a-Y69C13N8H10 (2.366 g/cc) by ML-r²SCAN+rVV10 (remark: a learned potential made the glass) => Young's modulus of elasticity 64 GPa
amorphous As34Ge13Se53 by ML-r²SCAN+D3 (remark: a learned potential made the glass) => formation energy -0.06 eV/atom
a-Ga25Si45As4S26 by ML-r²SCAN+D3 (remark: a learned potential made the glass) => formation energy -0.37 eV/atom
CrW3S8 [P-6m2] by ML-r²SCAN+rVV10 => G-modulus 39.0 GPa